Surrogate-model predictions for real and hypothetical materials (not calculations).

When Ni13Cu3 (No. 38) is calculated with ML-DFT (r2SCAN), the unscreened plasma energy of free electrons is 5.82 eV.

When Hf2TiAlIr2Pt2 (No. 156) is calculated with ML-DFT (r2SCAN), the elastic constant (C33) is 325 GPa.

We ran ML-r2SCAN+rVV10 on Na2S3 (No. 36) and found that its volume is 21.6 Å³ per atom.

When Ti2Ta3Ge3 (P63/mcm) is calculated with ML-DFT (r2SCAN), the interband ε2 (1 eV) is 28.9.

We ran ML-r2SCAN shifted to the HSE06 gap on GaAgTeSe4 (No. 144) and found that its birefringence at long wavelengths is 0.191.

We ran ML-hybrid DFT (HSE06) on Zn3InAsSe3 (Pmm2) and found that its predicted band gap with spin-orbit coupling is 1.44 eV.

We ran ML-DFT (r2SCAN) on Li2ScGa (No. 1) and found that its longitudinal sound speed is 5.30 km/s.

We ran ML-DFT (r2SCAN) on CdHfSb2O8 (No. 119) and found that its largest longitudinal g is 10 mV m/N.

We ran ML-r2SCAN+rVV10 on the (0001) surface of KErSe2 (R-3m) and found that its tensile surface stress averaged over directions is -0.14 N/m.

We ran ML-DFT (r2SCAN) on Ba5Mg4In (No. 123) and found that its sunlight absorbed by an opaque piece is 40.5 %.

We ran ML-r2SCAN+rVV10 on a film of Na(100) on MgGeAs2(110), coincidence cell 2 and found that its shortest distance across is 2.82 Å.

We ran ML-r2SCAN+rVV10 on C10H10Br2N2OS (No. 2) and found that its hole density of states mass is 7.4 m_e.

When Ti4Ge2N3 (No. 194) is calculated with ML-DFT (r2SCAN), the interband ε2 (1 eV) is 42.5.

When a phosphorus dopant on a tellurium site in ordered Mg0.25Cd0.75Te (No. 38) is calculated with ML-r2SCAN+rVV10, against HSE06's band edges, the defect's deepest level, from the nearer band edge is 0.340 eV.

When GaNi4Pd4 (No. 139) is calculated with ML-DFT (r2SCAN), the colour CIELAB (L*) is 84.8.

When SrMgMnS3 (Cmcm) is calculated with ML-DFT (r2SCAN), the distance to the next conduction band of its spin is 0.23 eV.

We ran ML-DFT (r2SCAN) on TaMoGaC (No. 186) and found that its elastic constant (C11) is 335 GPa.

When Co13Ni2 (P-1) is calculated with ML-DFT (r2SCAN), the reflectance (633 nm) is 64.2 %.

We ran ML-DFT (r2SCAN) on Nb2Co3Ni13B4 (No. 62) and found that its elastic constant (C66) is 115.7 GPa.

When MgTa2N (No. 160) is calculated with ML-DFT (r2SCAN), the permittivity at 633 nm (ε2) is 18.6.

When SrThP2S8 (No. 135) is calculated with ML-r2SCAN+rVV10 shifted to the HSE06 gap, the Abbe number is 17.3.

When HfMn7O16Ga8 (Fm-3m) is calculated with ML-DFT (r2SCAN), the volume is 12.0 Å³ per atom.

We ran ML-r2SCAN shifted to the HSE06 gap on HfZr2Li4Sn4 (I-42m) and found that its refractive index at 589 nm (across c) is 4.12.

We ran ML-DFT (r2SCAN) on YGe3 (No. 65) and found that its Young's modulus is 125 GPa.